Approximate values from a learned model for real and hypothetical materials

[ML-r2SCAN] SrPt5Co2 (space group Immm): L* (CIELAB colour) = 81.6
[ML-r2SCAN] BaAu4Ge2 (space group C2/m): L* (CIELAB colour) = 79.1
[ML-r2SCAN] La5FeNi2 (space group #55): L* (CIELAB colour) = 80.5
[ML-r2SCAN] Na14Cr7In2N15 (space group #12): L* (CIELAB colour) = 56.4
[ML-r2SCAN] O3Ga4Si2 (space group #12): L* (CIELAB colour) = 74.2
[ML-r2SCAN] Ca3Mg2Ge2 (space group #71): L* (CIELAB colour) = 75.9
[ML-r²SCAN+rVV10] germanium antimonide (space group #164): L* (CIELAB colour) = 76.0
[ML-r2SCAN] Mg2VNi9 (space group #123): L* (CIELAB colour) = 86.4
[ML-r2SCAN] TaRuSi (space group P-62m): L* (CIELAB colour) = 78.6
[ML-r2SCAN] Sc4SnTaCu2 (space group #166): L* (CIELAB colour) = 75.1
[ML-r²SCAN+rVV10] CaPr2Se3 (space group #71): L* (CIELAB colour) = 45.8
[ML-r2SCAN] SrRu2IrZn4 (space group #166): L* (CIELAB colour) = 79.6